Estimates, from a fitted model

Columns: ML-estimated band-gap energy [electronvolts]; ML-estimated linear coefficient of thermal expansion [ppm/K]
orthorhombic ErCr0.75Sc0.25O3 (Pnma) | 3.18, 8.7
NdIn3Se6 | 0.99, 13.7
CoP2WO7 | 2.63, 7.1
Ca3Si0.54Ge0.46O | 0.81, 14.7
Cu0.15Co0.85SiF6 | 4.33, 18.9
trigonal Sn0.01Ge0.99O2 (P3121) | 5.31, 8.7
tetragonal SrPdCl4 (I4/mcm) | 2.26, 20.7
Bi2Ge3Se9 | 1.17, 12.8
Hf0.45Ti0.55Se2 | 0.27, 14.5
Cs2Te5O16 | 1.50, 10.3
GdAg2NO5 | 2.91, 18.7
BaCuZrTiO6 | 2.26, 9.3
In2Ga2FeSe7 | 1.81, 9.1
Li4Co2Si3W2O16 | 2.93, 11.2
Cu0.9Cs0.1Br | 2.92, 21.1
Ba3S2MoO9 | 3.18, 15.6